# Estimates from a network trained on simulations for materials that may not exist (not calculations)

Q: What does ML-HSE give for a native silicon interstitial in SiSe2 (Pbcn) (remark: further charges may be stable)?
A: The transition level above valence band (+1/0) is 1.2 eV.

Task: estimate the ML-HSE result for AuAs3O4 (Pm-3m).
Answer: predicted band gap 2.0 eV

Q: What does ML-r²SCAN give for a-Ti6Si62N32 (at.%) (remark: a learned potential made the glass)?
A: The formation energy is -0.5 eV/atom.

Task: estimate the ML-r2SCAN+rVV10 with HSE06 band edges result for Pm-3m ScPt(110) on P-3c1 Mg4Ta2O9(0001) (remark: this method failed a lab check).
Answer: electron barrier 1.0 eV

Task: estimate the ML-r²SCAN result for Fr2Sc9Te12Se (C2/m).
Answer: plasma frequency 1.6 eV

Task: estimate the ML-r²SCAN result for amorphous SiO2/HfO2 with a mixed-oxide dipole layer (75% In, 25% Al) (remark: a learned potential made the glass; this method failed a lab check; the HfO2 is largely crystalline).
Answer: threshold shift -0.10 V

Q: What does ML-HSE give for an antimony atom occupying a tin lattice site in ordered ZnSn0.5Si0.5N2 (Pmn21) (remark: further charges may be stable)?
A: The transition level above valence band (0/-1) is 2.6 eV.

Task: estimate the ML-r²SCAN result for a (1 0 0)-oriented surface of tantalum platinum boride Ta4PtB (P4/mcc).
Answer: work function 4.4 eV

Q: What does ML-HSE give for PdSiP2 (Pca21)?
A: The predicted band gap is 0.1 eV.

Task: estimate the ML-r²SCAN result for the (121) surface of Zr2Sc3Ge4 (Pnma).
Answer: work function 3.8 eV

Q: What does ML-r²SCAN give for a-Al0.6Zr0.4O1.34N0.24 (remark: a learned potential made the glass)?
A: The static dielectric constant is 15.

Q: What does ML-HSE06+SOC give for the InxAl1−xAs (x = 0.8125)/GaSb interface on InP(001) (remark: this method failed a lab check)?
A: The electron barrier from the first layer into the second is 0.8 eV.

Task: estimate the ML-HSE result for a sulfur atom occupying a phosphorus lattice site in ordered AlSb0.125P0.875 (F-43m) (remark: further charges may be stable).
Answer: transition level above valence band (+1/0) 1.6 eV

Q: What does ML-r²SCAN give for the barium manganese scandium sulfide BaMnSc2S5 (Amm2)?
A: The bulk modulus is 63 GPa.

Task: estimate the ML-r²SCAN result for AuGa2/GaN(10-10).
Answer: interface energy 1.2 J/m²

Q: What does ML-r2SCAN with hybrid band edges give for amorphous BScO3 on monolayer WSe2 (remark: a learned potential made the glass; this method failed a lab check)?
A: The electron barrier is 2.0 eV.

Q: What does ML-r²SCAN give for a film of GaMo on a-ZrO2 (remark: a learned potential made the glass; this method failed a lab check)?
A: The effective work function is 4.0 eV.

Task: estimate the ML-r²SCAN result for ScNiAuIn intermetallic (F-43m).
Answer: formation energy -0.5 eV/atom

Task: estimate the ML-r2SCAN+rVV10 result for a-HfO2–GeO2–SiO2 (44 mol% HfO2, 34 mol% GeO2, 22 mol% SiO2) (remark: a learned potential made the glass).
Answer: Young's modulus 88 GPa

Task: estimate the ML-r²SCAN result for a (1 0 0)-oriented surface of KBaBiHgO6 (Cmc21).
Answer: surface energy 0.4 J/m2

Task: estimate the ML-GGA-PBEsol result for Na2La4Th2Ge5Se7 (P-1).
Answer: bulk modulus 52 GPa

Q: What does ML-r2SCAN and r2SCAN+rVV10 give for ZrGeTe3S (Cmc21)?
A: The static dielectric constant is 15.

Q: What does an ML model of a learned potential give for a-(Al2O3)0.596(Ta2O5)0.239(SiO2)0.092(TiO2)0.073?
A: The density is 4.5 g/cm³.

Q: What does ML-r2SCAN+rVV10 with HSE06 band edges give for P63/mmc Co(0001) on I4/mmm Sr2ZnN2(110) (remark: this method failed a lab check)?
A: The electron barrier is 0.1 eV.

Q: What does ML-r2SCAN+rVV10 give for the (101) surface of Tl2GeTe4 (Pnma)?
A: The surface energy is 0.3 J/m2.

Q: What does ML-r²SCAN give for BaMg7Zn6In6Mo (I4/mmm)?
A: The plasma frequency is 3.6 eV.

Q: What does ML-r2SCAN with HSE06's shift give for amorphous Al67Mo21La12 oxide (remark: a learned potential made the glass; this method failed a lab check)?
A: The predicted Tauc gap is 4.1 eV.

Q: What does ML-HSE give for the barium zinc molybdenum nitride Ba9Zn3Mo4N16 (P21)?
A: The predicted band gap is 3.0 eV.

Task: estimate the ML-r2SCAN+rVV10 result for the ZrSiS/ML GaSe junction.
Answer: unrelaxed work of separation 0.3 J/m²

Task: estimate the ML-r2SCAN+rVV10 result for KCaAsSe2S2 (R-3m).
Answer: predicted band gap 1.4 eV

Q: What does ML-r2SCAN+U give for the (31-1) surface of CaMn4O5 (C2/m)?
A: The surface energy is 0.8 J/m2.

Q: What does ML-r²SCAN give for the scandium beryllium boride Sc2BeB3 (Fmmm)?
A: The bulk modulus is 160 GPa.